Calculated results with some random noise added

approximate HSE06 run on ferroelectric orthorhombic HfO2, Sc on Hf's site next to Si on Hf's site finished: complex binding energy, Sc_Hf(-1) + Si_Hf(-1) → Sc_Hf–Si_Hf(-2) = 0.42 eV